About these data: all values are estimated by a machine-learned model of the named method and are neither calculated nor measured. Some random noise has been added.

The pair binding energy (neutral pair from neutral constituents, energy released on pairing) that ML-predicted HSE06 hybrid DFT assigns to vanadium at an interstitial site neighboring substitutional sodium in silicon (Si) is about 2.58 eV.
For P occupying one Si site at the buried interface of Ni2B-covered Si(111) (remark: an idealized interface), the solute segregation energy (energy with the dopant at its preferred interface site less that with it in the semiconductor) expected from ML-predicted r2SCAN meta-GGA is -0.95 eV.
The association energy for neutral defects (> 0 is attractive) for a F–Br defect pair (F<sub>O</sub>–Br<sub>O</sub>) in cuprite cuprous oxide, according to ML-predicted HSE06 hybrid DFT, is 1.4 eV.
At the ML-predicted r2SCAN meta-GGA level, the interface segregation energy (referenced to the dopant inside the semiconductor, negative if the best interface site attracts it) for the a-Ta0.7La0.3O2.2/Si(001) interface with the Ag interstitial (remark: an idealized interface; a learned potential made the glass) is about -0.9 eV.
For Ag(111) in contact with TaB(101) (CrB type) across an interface containing S at a dose of 4.2e14 cm^-2 (remark: not checked against measurements), the ML-predicted r2SCAN meta-GGA relaxed separation work (lower of the values for leaving the impurity on the film or on the substrate) is about 0.44 J m⁻².
Note on a single Zn interstitial trapped by the vacancy-dopant cluster In3V in germanium: sequential binding energy (energy with which the preformed neutral cluster holds one further neutral interstitial) with ML-predicted HSE06 hybrid DFT is about 2.0 eV.
For Tl(0001) on Ti2N(110) (anti-rutile type) with a sheet density of 5.7e14 P atoms per cm² where the two meet (remark: not checked against measurements), the ML-predicted r2SCAN meta-GGA film-substrate work of separation (including relaxation, with the impurity remaining on the surface where it is more stable) is 1.2 J m⁻².
In ML-predicted HSE06 hybrid DFT, the interstitial binding energy (relative to the existing neutral cluster and a distant neutral interstitial, positive if bound) associated with the Sn3V complex in diamond cubic Si (Fd-3m) with a single Zn interstitial attached is 2.84 eV.
For a complex of one vacancy and two P on adjoining lattice sites in silicon, the cluster binding energy (isolated neutral vacancy and dopants minus the neutral cluster) expected from ML-predicted HSE06 hybrid DFT is 3.6 eV.
For the relaxed film-substrate work of separation of Sb(0001) in contact with Al2O3(100) (β-gallia structure) across an interface containing 8.2 F atoms per square nanometre (remark: this method failed a lab check: a work of adhesion's change between two substrates), ML-predicted r²SCAN+rVV10 yields 0.29 J m⁻².
The interface segregation energy (referenced to the dopant inside the semiconductor, negative if the best interface site attracts it) obtained with ML-predicted r2SCAN meta-GGA for the N_i defect at the SiGe(110) face beneath a layer of VGe2 (remark: an idealized interface) is -1.8 eV.
